Surrogate-model predictions

The Zr$_{\mathrm{Si}}$-N$_{\mathrm{i}}$ associate in α-quartz silica (P3$_2$21) was studied in estimated HSE06, where its binding energy E$_b$ (Zr$_{\mathrm{Si}}$[0] + N$_{\mathrm{i}}$[+1] -> (Zr$_{\mathrm{Si}}$–N$_{\mathrm{i}}$)[+1], isolated defects minus complex) equals 0.49 eV.
Within surrogate HSE06, the P$_{\mathrm{Zn}}$-Cu$_{\mathrm{i}}$ associate in wurtzite zinc oxide (P6$_3$mc) is found to have a binding energy E$_b$ (P$_{\mathrm{Zn}}$[+1] + Cu$_{\mathrm{i}}$[+1] + e⁻ -> (P$_{\mathrm{Zn}}$–Cu$_{\mathrm{i}}$)[+1], isolated defects minus complex) of 0.06 eV.